Machine-learning estimates for real and hypothetical materials (not calculations)

ML-DFT-r2SCAN run on crystalline WYC₂ on top of a-ZrO₂ (remark: a learned potential made the glass) finished: unrelaxed work of separation = 2.89 J/m²
ML-DFT (LDA) run on monoclinic Th₂ZrU₁₂Al₂Cr (Cm, No. 8) finished: shear modulus = 72 GPa
ML-DFT-r2SCAN run on Rh host with H solute at T = 850 K finished: free energy of segregation to grain boundaries = -0.36 eV
ML-DFT-r2SCAN run on hexagonal BaY₃Zn₅GeC₂ (P6₃/mmc, No. 194) finished: shear modulus = 44.1 GPa
ML-DFT-HSE06 run on Fr2ZnTiS4 (P1) finished: estimated band gap = 3.34 eV
ML-HSE06+SOC run on In0.125Ga0.875As/Al0.5625Ga0.4375As0.9375Sb0.0625 on GaAs(001) (remark: this method failed a lab check) finished: electron barrier from the first layer into the second = 0.46 eV
ML-DFT-r2SCAN run on hexagonal LiAlC (P6₃mc, No. 186), (10-10) slab finished: ionization potential = 2.70 eV
ML-DFT-HSE06 run on cubic BaLa₇AlO₁₃ (F-43m, No. 216) finished: estimated band gap = 4.87 eV
ML-DFT-r2SCAN run on tetragonal Ta₄Mn₅Al (P4/mmm, No. 123) finished: plasma frequency = 3.18 eV
ML-r2SCAN+rVV10 with HSE06 band edges run on monolayer h-BN on Ni(100) (remark: this method failed a lab check) finished: electron barrier = 2.19 eV
ML-DFT-r2SCAN run on Fe14CoAl (R3m), (11-20) surface finished: work function = 4.80 eV
ML-r2SCAN+rVV10 with HSE06 band edges run on SiC(110) [F-43m] grown on KCl(110) finished: valence offset (film less substrate) = 2.92 eV
ML-DFT-r2SCAN run on tetragonal La₂IrPdC (P4/mmm, No. 123) finished: bulk modulus = 109 GPa
an ML model of the study of adsorption in HSE06+D4 (starting from r2SCAN's structures) run on orthorhombic Hf₂Ir₃Si₅ (Ibam, No. 72), (101) slab finished: adsorption energy of CO by HSE06+D4 = -1.86 eV
ML-DFT-r2SCAN run on monoclinic BaScPO₁₄ (P2₁/c, No. 14) finished: mean linear thermal expansion at 300 K = 30.1 ppm/K
ML-r2SCAN+rVV10 run on Zn3BeTe4 (I-42m) finished: mean electron mass = 0.33 electron masses
ML-r2SCAN with HSE06 band edges run on SiC (P3m1), As on Si's site (remark: further charges may be stable) finished: transition level above valence band (+1/0) = 2.73 eV
ML-DFT-r2SCAN run on orthorhombic K₆AlIn₂ (Ibam, No. 72), (021) slab finished: surface energy = 0.18 J/m²
ML-DFT-r2SCAN run on amorphous SiO2/HfO2 with an oxide layer of 50% Al and 50% Te (remark: a learned potential made the glass; this method failed a lab check; the HfO2 is largely crystalline) finished: threshold shift = -0.374 V
ML-DFT-r2SCAN run on Ru₃Hf on top of a-HfSiO₄ (remark: a learned potential made the glass; this method failed a lab check) finished: effective work function = 4.35 eV
ML-r2SCAN+rVV10 run on amorphous titanium-tellurium-selenium (3 at.% Ti, 38 at.% Te and 59 at.% Se) (remark: a learned potential made the glass) finished: Young's modulus = 16.4 GPa
ML-DFT-r2SCAN run on rhombohedral MgNi₃S₄ (R-3m, No. 166), at 300 K finished: isotopically pure lattice thermal conductivity = 6.8 W/(m K)
an ML model of a learned potential run on amorphous Si₂₆.₄Al₈.₃O₆₅.₃ finished: density = 2.28 g/cm³
ML-DFT-r2SCAN run on monoclinic SrTiHf₂N₄ (C2/m, No. 12), (010) slab finished: work function = 1.82 eV